- In0.6875Ga0.3125As0.5P0.5/In0.8125Al0.1875As on In0.5Al0.5As(001): ML-HSE06+SOC (remark: this method failed a lab check) electron barrier from the first layer into the second -0.05 eV
- junction between In0.5Ga0.5As and In0.875Ga0.125As0.625P0.375 on InP(001): ML-HSE06+SOC (remark: this method failed a lab check) electron barrier from the first layer into the second 0.01 eV
- junction between In0.5Al0.5As and In0.875Ga0.125As on In0.375Al0.625As(001): ML-HSE06+SOC (remark: this method failed a lab check) electron barrier from the first layer into the second -0.70 eV
- junction between AlP and In0.4375Al0.0625Ga0.5P on Ge(110): ML-HSE06+SOC (remark: this method failed a lab check) electron barrier from the first layer into the second 0.40 eV
- junction between Ge0.90625Sn0.09375 and In0.3125Al0.5625Ga0.125P on In0.25Al0.75P(001): ML-HSE06+SOC (remark: this method failed a lab check) electron barrier from the first layer into the second 0.08 eV
- In0.4375Ga0.5625As0.125P0.875/Al0.875Ga0.125As on GaAs(001): ML-HSE06+SOC (remark: this method failed a lab check) electron barrier from the first layer into the second 0.06 eV
- InAs/In0.3125Ga0.6875Sb on InP(001): ML-HSE06+SOC (remark: this method failed a lab check) electron barrier from the first layer into the second 0.86 eV
- junction between ZnO and In0.3125Al0.6875N on Al0.1875Ga0.8125N(0001): ML-HSE06+SOC (remark: this method failed a lab check) electron barrier from the first layer into the second 0.16 eV
- junction between AlAs0.3125Sb0.6875 and In0.8125Ga0.1875As on InP(001): ML-HSE06+SOC (remark: this method failed a lab check) electron barrier from the first layer into the second -1.03 eV
- junction between InAs and Hg0.125Cd0.3125Mg0.5625Se on ZnTe(001): ML-HSE06+SOC (remark: this method failed a lab check) electron barrier from the first layer into the second 0.67 eV
- junction between In0.125Al0.875As0.5625Sb0.4375 and In0.6875Ga0.3125As on InP(110): ML-HSE06+SOC (remark: this method failed a lab check) electron barrier from the first layer into the second -0.94 eV
- MgS0.75Se0.125Te0.125/AlP on GaAs(001): ML-HSE06+SOC (remark: this method failed a lab check) electron barrier from the first layer into the second -0.62 eV